We used a machine-learned model to estimate what the named method would give for every value below; these are not calculations or measurements. Some random noise has been added.

With the ML-predicted r²SCAN functional, the segregation energy (best interface site versus semiconductor bulk, negative values favour pile-up) for the Ga-on-Si substitution at the boundary between Si(001) and a film of a-Ta₀.₇La₀.₃O₂.₂ (remark: an idealized interface; a learned potential made the glass) works out to 0.07 eV.
Note that the ML-predicted r²SCAN interfacial segregation energy for the Be-on-Si substitution at the plane of contact between Y₂In and Si(111) (remark: an idealized interface) is about -2.4 eV.
Q: What is the ML-predicted r²SCAN segregation energy (negative when the best interface site is more stable than a site inside the semiconductor) for the Mo_i defect at the interface of Si(110) with an overlayer of V₃Sn (remark: an idealized interface)? A: -2.1 eV.
We consider one F atom in an interstitial position at the junction of Pb and Si(111) (remark: an idealized interface), for which the ML-predicted r²SCAN segregation energy (minimum dopant energy over interface sites minus its energy within the semiconductor) is about -2.49 eV.
For the interfacial dopant segregation energy for S on the Si sublattice at the interface of Si(110) with an overlayer of Ni₃Ge (remark: an idealized interface), the ML-predicted r²SCAN value is -2.2 eV.
For the segregation energy (dopant energy at the best interface site minus that inside the semiconductor) of the C_Ge substitutional defect at the junction of Pt₃Si and Ge(111) (remark: an idealized interface), ML-predicted r²SCAN yields -0.30 eV.
Based on ML-predicted r²SCAN, the segregation energy (negative when the best interface site is more stable than a site inside the semiconductor) for interstitial Al at the interface that Si(001) forms with ZrGe (remark: an idealized interface) is estimated at -3.53 eV.
The ML-predicted r²SCAN number for the bulk-to-interface segregation energy of a single vanadium interstitial in the interfacial region of Nb₂AlC (MAX phase)/Ge(110) (remark: an idealized interface) is about -3.28 eV.
For the segregation energy (negative when the best interface site is more stable than a site inside the semiconductor) for RhSi on Si(110) with the P-on-Si substitution at the interface (remark: an idealized interface), the ML-predicted r²SCAN value is -0.96 eV.
